Rough figures, taken from calculations and perturbed at random

{"formula": "zincblende zinc telluride", "sg": "F-43m, No. 216", "case": "Ge_i diffusion, q=0", "xc": "approximate HSE06", "remark": "The lowest form's or the saddle's largest moves, in the smaller cell and then in HSE06, add up to over 0.8 Å, so HSE06's value is less sure", "3D migration barrier [eV]": 0.68}